Estimated by a model fitted to DFT

surrogate r2SCAN+rVV10 gives cubic CaTe(100) on a tetragonal Cu2HgSiTe4(001) substrate an ideal work of separation (W_sep) of 0.64 J/m2.

surrogate r2SCAN+rVV10 gives tetragonal Cu2ZnSnSe4(001) on an α-NdB3O6(10-1) substrate an ideal work of separation (W_sep) of 0.52 J/m2.

surrogate r2SCAN+rVV10 gives orthorhombic Sr2Nb2O7(010) on a cubic LiBr(100) substrate an ideal work of separation (W_sep) of 0.55 J/m2.

surrogate r2SCAN+rVV10 gives cubic K2PtCl6(111) on a rhombohedral CrGeTe3(0001) substrate an ideal work of separation (W_sep) of 0.3 J/m2.

surrogate r2SCAN+rVV10 predicts that TiN(001) deposited on NaF(110) (rock salt structure) (remark: this method failed a lab check: a work of adhesion's change between two substrates) has a separation work of 0.72 J/m2.

surrogate r2SCAN+rVV10 predicts that hexagonal MoC(11-20) on a fcc Cu(100) substrate has an ideal work of separation (W_sep) of 3.4 J/m2.

surrogate r2SCAN+rVV10 predicts that P63/mmc Zn(0001) on Pnma PtSi(100) has an ideal work of separation (W_sep) of 2.02 J/m2.

surrogate r2SCAN+rVV10 predicts that Rh(001) deposited on TiSi2(001) (C49 structure) (remark: this method has passed no lab check, and failed one on pairs that react) has a separation work of 5.2 J/m2.